AgICl2 in C2/m by ML-r²SCAN and r²SCAN+rVV10 -> refractive index (RI) 2.3
ZnY2Se4 in Pnma by ML-r2SCAN -> refractive index (RI) 2.5
SrAl2P2O8Cl2 in P212121 by ML-HSE06 -> refractive index (RI) 1.60
TeS in P1 by ML-HSE06 -> refractive index (RI) 3.2
Ra4GeAs4 in P42/nmc by ML-r²SCAN and r²SCAN+rVV10 -> refractive index (RI) 3.0
GaTb3O6 in Cmc21 by ML-HSE06 -> refractive index (RI) 1.9
In3PO7 in C2 by ML-HSE06 -> refractive index (RI) 1.9
Zn2BaP2 in P-3m1 by ML-r²SCAN and r²SCAN+rVV10 -> refractive index (RI) 3.2
Fr2SBr2Cl4 in I4/m by ML-HSEsol, of the electrons alone, at long wavelengths -> refractive index (RI) 2.0
BiLa3O6 in I213 by ML-r2SCAN -> refractive index (RI) 2.1
TaSrO2 in P63/mmc by ML-r2SCAN -> refractive index (RI) 2.9
Rb2LiBS3 in I4/mmm by ML-PBEsol+U, on the structure from r²SCAN+rVV10, of the electrons alone, at long wavelengths -> refractive index (RI) 1.9
ZnGaVO4 in P-1 by ML-HSE06 -> refractive index (RI) 2.0
Zr16Fe8Se5O35 in P42/nmc by ML-HSE06 -> refractive index (RI) 2.2
La3ScGa12O24 in Cm by ML-r2SCAN -> refractive index (RI) 1.9
Hf2SiN2Br6 in P42/mcm by ML-r²SCANh, of the electrons alone, at long wavelengths -> refractive index (RI) 2.0